Estimated by a model fitted to DFT

Formula	Case	Method	Remark	(-1/-2) CTL above the VBM [eV]
θ-aluminum oxide	Sr–C complex (Sr_Al–C_O)	ML-HSE06 hybrid DFT	shallow levels aren't counted	4.66